A fitted model's guesses for possibly hypothetical materials

We ran ML-HSE06 on Si0.08As0.32Te0.2Se0.4 glass (remark: a learned potential made the glass) and found that its estimated band gap (tail states excluded) is 2.0 eV.

We ran ML-r2SCAN with HSE06's shift on Si0.96Zr0.04O2 glass (remark: a learned potential made the glass; this method failed a lab check) and found that its estimated E_g (Tauc) is 6.6 eV.

When triclinic Ca5 N7 V2 in No. 2 is calculated with ML-r²SCAN, the bulk modulus K is 94 GPa.

We ran ML-r2SCAN+rVV10 on monoclinic C2 Gd1 N2 Sb1 in No. 13 and found that its shear modulus of elasticity is 16 GPa.

When the (101) laurionite-type strontium hydroxide iodide surface (from the bulk band edges) is calculated with ML-HSE06, the ionization potential (IP) is 6.7 eV.

We ran ML-HSE06 on rhombohedral F6 Pd1 Ra1 in No. 148 and found that its estimated energy gap is 4.4 eV.

When the (110) tetragonal Be1 Cu2 O4 Si1 surface in No. 121 is calculated with ML-r2SCAN+rVV10, the surface energy is 1.1 J m⁻².

We ran ML-r2SCAN+U on the (001) surface of GdYO3 in Pnma and found that its surface energy is 1.3 J m⁻².

When a TaSi2 (0001) contact on CdF2 (111) is calculated with ML-r2SCAN+rVV10 with HSE06 band edges (remark: this method failed a lab check), the n-SBH is 0.3 eV.

When KRbNa4Al2Br6F6 in Cmm2 is calculated with ML-r2SCAN+U, the shear modulus of elasticity is 11 GPa.

We ran ML-r²SCAN on the (001) surface of BaGe2As2 in Pm and found that its work function φ is 3.5 eV.

We ran ML-HSE06 on Si0.08Sb0.13Se0.79 glass (remark: a learned potential made the glass) and found that its estimated band gap (tail states excluded) is 1.9 eV.

When the (10-11) rhombohedral Ir2 Ni13 O16 surface in No. 166 (from the bulk band edges) is calculated with ML-r²SCAN, the ionization potential (IP) is 4.5 eV.

We ran ML-r2SCAN+rVV10 with HSE06 band edges on monolayer GaS on a NiTe2 electrode (remark: this method failed a lab check) and found that its n-SBH is 1.0 eV.

We ran ML-r²SCAN on amorphous Sn70Ta30 oxide (remark: a learned potential made the glass) and found that its low-frequency dielectric constant is 16.

When Ga0.07Ge0.24Se0.69 glass is calculated with ML-r2SCAN with HSE06's shift (remark: a learned potential made the glass; this method failed a lab check), the estimated E_g (Tauc) is 1.6 eV.